These calculated values have been blurred a little, so none is exact

Formula & Space group & System & Theory & Remark & Result \\
\hline
gallium phosphide & - & S–H defect pair (S$_{\mathrm{P}}$–H$_{\mathrm{i}}$) & approximate hybrid DFT (HSE06) & - & complex binding energy (neutral pair from neutral constituents, energy released on pairing) 2.16 eV \\
anatase (titanium dioxide) & - & Mg–H defect pair (Mg$_{\mathrm{Ti}}$–H$_{\mathrm{i}}$) & approximate hybrid DFT (HSE06) & - & complex binding energy (E$_{F}$ = E$_{v}$ + E$_{g}$/2, energy released on pairing) 0.56 eV \\
InGaZnO4 & P2/m & N on O's site next to interstitial H, an ordered alloy & approximate hybrid DFT (HSE06) & N_O–H_i(+5) may not be converged; N_O(+5) may not be converged & complex binding energy (p-type limit, E$_{F}$ = E$_{v}$, energy released on pairing) -1.54 eV \\
2H-MoS2 & P63/mmc & N on S's site next to W on Mo's site & approximate hybrid DFT (HSE06) & - & complex binding energy (n-type limit, E$_{F}$ = E$_{c}$, energy released on pairing) 0.41 eV \\
wurtzite GaN & P63mc & Be on Ga's site next to interstitial F & approximate hybrid DFT (HSE06) & Be_Ga–F_i can rearrange into a lower defect; F_i can rearrange into a lower defect & complex binding energy (Be$_{\mathrm{Ga}}$′ + F$_{\mathrm{i}}^{•}$ ⇌ (Be$_{\mathrm{Ga}}$–F$_{\mathrm{i}}$)$^{×}$, energy released on pairing) 2.15 eV \\
germanium & - & As–As defect pair (AsGe–AsGe) & approximate hybrid DFT (HSE06) & - & complex binding energy (p-type limit, E$_{F}$ = E$_{v}$, energy released on pairing) -0.22 eV \\
zinc oxide & - & Ag–Mg defect pair (AgZn–MgZn) & approximate hybrid DFT (HSE06) & - & complex binding energy (Ag$_{\mathrm{Zn}}^{•}$ + Mg$_{\mathrm{Zn}}^{×}$ ⇌ (Ag$_{\mathrm{Zn}}$–Mg$_{\mathrm{Zn}}$)$^{•}$, energy released on pairing) 0.08 eV \\
magnesium oxide & - & B–Ga defect pair (BMg–GaMg) & approximate hybrid DFT (HSE06) & B_Mg–Ga_Mg(-2) has rearranged away from the named sites & complex binding energy (B$_{\mathrm{Mg}}$′ + Ga$_{\mathrm{Mg}}$′ ⇌ (B$_{\mathrm{Mg}}$–Ga$_{\mathrm{Mg}}$)′′, energy released on pairing) 1.57 eV \\
aluminum nitride & - & C–Sc defect pair (CN–ScAl) & approximate hybrid DFT (HSE06) & - & complex binding energy (C$_{\mathrm{N}}$′ + Sc$_{\mathrm{Al}}^{×}$ ⇌ (C$_{\mathrm{N}}$–Sc$_{\mathrm{Al}}$)′, energy released on pairing) 0.1 eV \\
beta-gallium oxide & - & Hf–Li defect pair (HfGa–LiGa) & approximate hybrid DFT (HSE06) & - & complex binding energy (Hf$_{\mathrm{Ga}}^{•}$ + Li$_{\mathrm{Ga}}^{×}$ ⇌ (Hf$_{\mathrm{Ga}}$–Li$_{\mathrm{Ga}}$)$^{•}$, energy released on pairing) 0.44 eV \\
4H-SiC & P63mc & S on C's site next to interstitial C & approximate hybrid DFT (HSE06) & S_C–C_i(0) has rearranged away from the named sites & complex binding energy (S$_{\mathrm{C}}^{•}$ + C$_{\mathrm{i}}$′ ⇌ (S$_{\mathrm{C}}$–C$_{\mathrm{i}}$)$^{×}$, energy released on pairing) 2.39 eV \\
tetragonal SrTiO3 & I4/mcm & F on O's site next to F on O's site & approximate hybrid DFT (HSE06) & sensitive to the host's soft mode; the perfect host can distort, which the reference lacks & complex binding energy (neutral pair from neutral constituents, energy released on pairing) -0.07 eV \\
β-silicon nitride & - & O–P defect pair (ON–PSi) & approximate hybrid DFT (HSE06) & some electrons of O_N–P_Si(-4) may be the host's own; O_N–P_Si(-4) may not be converged; the host may rearrange around O_N(-1); some electrons of P_Si(-3) may be the host's own & complex binding energy (O$_{\mathrm{N}}$′ + P$_{\mathrm{Si}}$′′′ ⇌ (O$_{\mathrm{N}}$–P$_{\mathrm{Si}}$)′′′′, energy released on pairing) 0.91 eV \\
α-alumina & R$\bar{3}$c & Ge–Ti defect pair (GeAl–TiAl) & approximate hybrid DFT (HSE06) & - & complex binding energy (neutral pair from neutral constituents, energy released on pairing) -0.06 eV \\
baddeleyite-type hafnium oxide & - & Sc–F defect pair (Sc$_{\mathrm{Hf}}$–F$_{\mathrm{i}}$) & approximate hybrid DFT (HSE06) & Sc_Hf–F_i can rearrange into a lower defect; F_i can rearrange into a lower defect & complex binding energy (Sc$_{\mathrm{Hf}}$′ + F$_{\mathrm{i}}$′ ⇌ (Sc$_{\mathrm{Hf}}$–F$_{\mathrm{i}}$)′′, energy released on pairing) 0.12 eV \\
bixbyite In2O3 & Ia-3 & N on O's site next to Si on In's site & approximate hybrid DFT (HSE06) & - & complex binding energy (N$_{\mathrm{O}}$′ + Si$_{\mathrm{In}}^{•}$ ⇌ (N$_{\mathrm{O}}$–Si$_{\mathrm{In}}$)$^{×}$, energy released on pairing) 0.49 eV \\
HfSiO4 & I41/amd & Al on Si's site next to N on O's site & approximate hybrid DFT (HSE06) & - & complex binding energy (Al$_{\mathrm{Si}}$′ + N$_{\mathrm{O}}^{×}$ ⇌ (Al$_{\mathrm{Si}}$–N$_{\mathrm{O}}$)′, energy released on pairing) -0.39 eV \\
monoclinic zirconia & - & F–Mg defect pair (FO–MgZr) & approximate hybrid DFT (HSE06) & - & complex binding energy (n-type limit, E$_{F}$ = E$_{c}$, energy released on pairing) 0.8 eV \\
zinc-blende SiGe & F-43m & vacancy of Ge next to a vacancy of Si, an ordered alloy & approximate hybrid DFT (HSE06) & v_Ge–v_Si(0) can rearrange into a lower defect; v_Ge–v_Si can rearrange into a lower defect; v_Ge(0) can rearrange into a lower defect & complex binding energy (neutral pair from neutral constituents, energy released on pairing) 1.8 eV \\
alpha-quartz germanium dioxide & P3$_{1}$21 & Hf–Y defect pair (HfGe–YGe) & approximate hybrid DFT (HSE06) & the host may rearrange around Hf_Ge–Y_Ge(+1); a lower state of Hf_Ge–Y_Ge(+1) may be missing; Y_Ge can rearrange into a lower defect; the host may rearrange around Y_Ge(+1) & complex binding energy (Hf$_{\mathrm{Ge}}^{×}$ + Y$_{\mathrm{Ge}}^{•}$ ⇌ (Hf$_{\mathrm{Ge}}$–Y$_{\mathrm{Ge}}$)$^{•}$, energy released on pairing) 0.14 eV \\
cubic yttrium oxide & Ia$\bar{3}$ & Al–Ca defect pair (AlY–CaY) & approximate hybrid DFT (HSE06) & - & complex binding energy (Al$_{\mathrm{Y}}^{×}$ + Ca$_{\mathrm{Y}}$′ ⇌ (Al$_{\mathrm{Y}}$–Ca$_{\mathrm{Y}}$)′, energy released on pairing) 0.58 eV \\
silicon & - & Al–In defect pair (AlSi–InSi) & approximate hybrid DFT (HSE06) & - & complex binding energy (p-type limit, E$_{F}$ = E$_{v}$, energy released on pairing) 1.02 eV \\
zircon-type ZrSiO$_{4}$ & - & vacancy–H defect pair (v$_{\mathrm{Zr}}$–H$_{\mathrm{i}}$) & approximate hybrid DFT (HSE06) & - & complex binding energy (v$_{\mathrm{Zr}}$′′ + H$_{\mathrm{i}}^{•}$ ⇌ (v$_{\mathrm{Zr}}$–H$_{\mathrm{i}}$)′, energy released on pairing) 2.96 eV \\
low quartz (silica) & - & vacancy–H defect pair (v$_{\mathrm{O}}$–H$_{\mathrm{i}}$) & approximate hybrid DFT (HSE06) & - & complex binding energy (v$_{\mathrm{O}}^{×}$ + H$_{\mathrm{i}}$′ ⇌ (v$_{\mathrm{O}}$–H$_{\mathrm{i}}$)′, energy released on pairing) 0.55 eV \\